Output of a DFT surrogate for known or invented materials (not simulated directly):

According to ML-r²SCAN, Bi2Ga4O9 [C2/m, No. 12] (temperature: 300) has a mean lattice thermal conductivity with one isotope of each element at 300 K by the Boltzmann equation in r2SCAN of 3.4 W/(m K).
At the ML-r²SCAN+rVV10 level, HgZnSeS [I212121, No. 24] (temperature: 300) shows a mean lattice thermal conductivity with one isotope of each element at 300 K by the Boltzmann equation in r2SCAN of 0.89 W/(m K).
At the ML-r²SCAN level, Ba3Mn3Ge2Pb2O13 [P21/c, No. 14] (temp. 300 K) shows an isotopically pure lattice thermal conductivity of 1.02 W/(m K).
At the ML-r²SCAN+U level, MnSn(AsO4)2 [P21/m, No. 11] (temp. 300 K) shows an isotopically pure lattice thermal conductivity of 5.3 W/(m K).
At the ML-r²SCAN+rVV10 level, Sm3GaS6 [Cmc21] (at 300 K) shows an isotopically pure lattice thermal conductivity of 3.6 W/(m K).
At the ML-r²SCAN level, MgTlAs [P21/m, No. 11] (temperature: 300) shows a mean lattice thermal conductivity with one isotope of each element at 300 K by the Boltzmann equation in r2SCAN of 1.10 W/(m K).
According to ML-r²SCAN, LiMgAs [P4/nmm, No. 129] (temperature: 300) has a mean lattice thermal conductivity with one isotope of each element at 300 K by the Boltzmann equation in r2SCAN of 4.9 W/(m K).
At the ML-r²SCAN+rVV10 level, LaTl7As2S8 [R3m, No. 160] (temperature: 300) shows a mean lattice thermal conductivity with one isotope of each element at 300 K by the Boltzmann equation in r2SCAN of 0.299 W/(m K).
According to ML-r²SCAN, KGa9B2Sb14 [Imm2, No. 44] (temperature: 300) has a mean lattice thermal conductivity with one isotope of each element at 300 K by the Boltzmann equation in r2SCAN of 2.54 W/(m K).
According to ML-r²SCAN+rVV10, Ca5Te4S [Immm, No. 71] (temp. 300 K) has an isotopically pure lattice thermal conductivity of 5.2 W/(m K).
At the ML-r²SCAN level, La2MgS4 [I-42d, No. 122] (temp. 300 K) shows an isotopically pure lattice thermal conductivity of 1.44 W/(m K).
At the ML-r²SCAN+rVV10 level, Sr8PuP5Br4Cl [Cc, No. 9] (temp. 300 K) shows an isotopically pure lattice thermal conductivity of 1.20 W/(m K).